Learned estimates of DFT results (not first-principles results)

Task: estimate the ML-r²SCAN+rVV10 result for SiAlPOx glass (Si:Al:P = 56:38:6) (remark: a learned potential made the glass).
Answer: bond length (mean) 1.673 Å